Estimated by a model fitted to DFT

P63/mmc PtSn(10-11) on Fm-3m Ir(100) was studied in surrogate r2SCAN+rVV10, where its ideal work of separation (W_sep) equals 3.7 J/m2.
Within surrogate r2SCAN+rVV10, Cs2PtCl6 (110) on a KAlF4 (001) substrate is found to have an ideal work of separation (W_sep) of 0.1 J/m2.
Within surrogate r2SCAN+rVV10, Tm2O2S (01-11) on a K2PtS2 (001) substrate is found to have an ideal work of separation (W_sep) of 0.4 J/m2.
Within surrogate r2SCAN+rVV10, TiN (100) on a Bi2GeTe4 (0001) substrate (remark: this method failed a lab check: work of separation) is found to have an ideal work of separation (W_sep) of 0.6 J/m2.
Within surrogate r2SCAN+rVV10, P-3m1 La2O3(01-11) on P21/m PbTi3O7(101) is found to have an ideal work of separation (W_sep) of 1.2 J/m2.
P4/mmm TiAl(101) on Cmc21 Mg2PN3(100) was studied in surrogate r2SCAN+rVV10 (remark: this method failed a lab check: work of separation), where its ideal work of separation (W_sep) equals 1.5 J/m2.
ZrPtGe (001) on a VB2 (10-12) substrate was studied in surrogate r2SCAN+rVV10, where its ideal work of separation (W_sep) equals 3.6 J/m2.
Ra (110) on a Co2MnGa (110) substrate was studied in surrogate r2SCAN+rVV10, where its ideal work of separation (W_sep) equals 1.8 J/m2.
Ti5Se4 (110) on an AuSn (10-10) substrate was studied in surrogate r2SCAN+rVV10, where its ideal work of separation (W_sep) equals 0.9 J/m2.
Cu2ZnGeS4 (001) on a rhombohedral MoS2 (0001) substrate was studied in surrogate r2SCAN+rVV10, where its ideal work of separation (W_sep) equals 0.4 J/m2.
Within surrogate r2SCAN+rVV10, BaO (100) on a Rb2SnCl6 (110) substrate is found to have an ideal work of separation (W_sep) of 0.2 J/m2.
Within surrogate r2SCAN+rVV10, Be (0001) on top of ZrO2 (111) (baddeleyite type) (remark: this method failed a lab check: a work of adhesion's change between two substrates) is found to have a separation work of 1.2 J/m2.
Within surrogate r2SCAN+rVV10, Rh (111) on a BaI2 (100) substrate (remark: this method failed a lab check: work of separation) is found to have an ideal work of separation (W_sep) of 0.9 J/m2.
Pm-3m LaSn3(110) on Pm-3m ErMg(110) was studied in surrogate r2SCAN+rVV10, where its ideal work of separation (W_sep) equals 2.1 J/m2.
Within surrogate r2SCAN+rVV10, Dy (0001) on a NiB (111) substrate is found to have an ideal work of separation (W_sep) of 3.7 J/m2.
Within surrogate r2SCAN+rVV10, Ti3O (0001) on a CoSi2 (111) substrate is found to have an ideal work of separation (W_sep) of 4.4 J/m2.
Pt (111) on a ScS (100) substrate was studied in surrogate r2SCAN+rVV10, where its ideal work of separation (W_sep) equals 3.2 J/m2.
TiGe2 (010) on a ThN (100) substrate was studied in surrogate r2SCAN+rVV10, where its ideal work of separation (W_sep) equals 1.7 J/m2.
Na2Te (110) on a HfSiO4 (101) substrate was studied in surrogate r2SCAN+rVV10, where its ideal work of separation (W_sep) equals 1.1 J/m2.
Within surrogate r2SCAN+rVV10, Ba4Ta2O9 (0001) on a 4H SiC (0001)A substrate is found to have an ideal work of separation (W_sep) of 1 J/m2.
Rb2O (111) on a SiS2 (100) substrate was studied in surrogate r2SCAN+rVV10, where its ideal work of separation (W_sep) equals 0.2 J/m2.
Within surrogate r2SCAN+rVV10, Ca (111) on a Mg3Sb2 (10-11) substrate (remark: this method failed a lab check: work of separation) is found to have an ideal work of separation (W_sep) of 1.1 J/m2.
Within surrogate r2SCAN+rVV10, NbB2 (0001) on a RbDyO2 (10-11) substrate (remark: this method failed a lab check: work of separation) is found to have an ideal work of separation (W_sep) of 0.7 J/m2.
HoHg (100) on an orthorhombic BaTiO3 (100) substrate was studied in surrogate r2SCAN+rVV10 (remark: this method failed a lab check: work of separation), where its ideal work of separation (W_sep) equals 2.8 J/m2.